Properties predicted by machine learning:

Q: What does ML-r2SCAN meta-GGA give for the (001) tetragonal Al$_{4}$CuRh$_{2}$ surface (P4/mmm)?
A: The work function is 4.33 eV.

Q: What does ML-r2SCAN+rVV10 give for the (20-1) surface of Y3Pd4Ga7 (C2/m)?
A: The work function is 4.18 eV.

Task: estimate the ML-r2SCAN meta-GGA result for the (110) orthorhombic Ti$_{4}$Mg$_{3}$O$_{8}$ surface (Immm).
Answer: work function 2.28 eV

Task: estimate the ML-r2SCAN meta-GGA result for the (130) monoclinic Ti$_{3}$Sc$_{3}$N$_{5}$ surface (Cm).
Answer: work function 2.74 eV

Task: estimate the ML-r2SCAN+rVV10 result for the (010) surface of Sr5Au2 (C2/c).
Answer: work function 2.63 eV

Q: What does ML-r2SCAN meta-GGA give for the (203) orthorhombic ReCoGe surface (Pnma)?
A: The work function is 4.70 eV.

Q: What does ML-r2SCAN meta-GGA give for the (0001) trigonal MoSc$_{2}$CsTe$_{2}$ surface (P$\bar{3}$m1)?
A: The work function is 1.68 eV.

Q: What does ML-r2SCAN+rVV10 give for the (010) surface of PdVTe4 (Cm)?
A: The work function is 5.01 eV.

Q: What does ML-r2SCAN meta-GGA give for the (11$\bar{2}$2) hexagonal Au$_{2}$Pt$_{3}$Rb surface (P6/mmm)?
A: The work function is 4.23 eV.

Q: What does ML-r2SCAN meta-GGA give for the (001) tetragonal ZnFe$_{7}$N$_{2}$ surface (P4/mmm)?
A: The work function is 4.31 eV.

Q: What does ML-r2SCAN meta-GGA give for the (01-18) surface of Fe2Mn2Al (R-3m)?
A: The work function is 4.37 eV.

Task: estimate the ML-r2SCAN+rVV10 result for the (001) tetragonal Ga$_{2}$W surface (I4/mmm).
Answer: work function 3.99 eV

Task: estimate the ML-r2SCAN+rVV10 result for the (0001) hexagonal Ti$_{6}$VNb$_{3}$ surface (P6$_{3}$22).
Answer: work function 4.00 eV

Task: estimate the ML-r2SCAN meta-GGA result for the (110) surface of Ti2IrRhCl2 (Fmm2).
Answer: work function 4.58 eV

Task: estimate the ML-r2SCAN meta-GGA result for the (310) cubic Al$_{16}$In$_{13}$ surface (I$\bar{4}$3m).
Answer: work function 4.07 eV

Q: What does ML-DFT (PBEsol) give for the (310) surface of Ru3Sn (Pm-3n)?
A: The work function is 4.63 eV.

Q: What does ML-DFT-LDA give for the (12$\bar{1}$) monoclinic Ta$_{4}$ZrHf$_{3}$Si$_{12}$S$_{4}$ surface (Pm)?
A: The work function is 4.60 eV.

Task: estimate the ML-r2SCAN meta-GGA result for the (110) orthorhombic ZnAuMg surface (Pnma).
Answer: work function 4.06 eV

Q: What does ML-r2SCAN meta-GGA give for the (100) cubic SiAgZn$_{2}$ surface (Fm$\bar{3}$m)?
A: The work function is 4.36 eV.

Q: What does ML-r2SCAN meta-GGA give for the (041) orthorhombic In$_{3}$Fe$_{2}$Ca surface (Cmcm)?
A: The work function is 3.74 eV.

Task: estimate the ML-r2SCAN+rVV10 result for the (111) cubic Al$_{2}$LaSe$_{4}$ surface (Pm$\bar{3}$m).
Answer: work function 3.91 eV

Q: What does ML-r2SCAN+rVV10 give for the (112) surface of Gd2CuAs3 (P-4m2)?
A: The work function is 4.10 eV.

Task: estimate the ML-r2SCAN+rVV10 result for the (11$\bar{2}$0) trigonal SnTiS$_{2}$ surface (P3m1).
Answer: work function 4.53 eV

Q: What does ML-r2SCAN meta-GGA give for the (112) orthorhombic AlHf surface (Cmcm)?
A: The work function is 4.13 eV.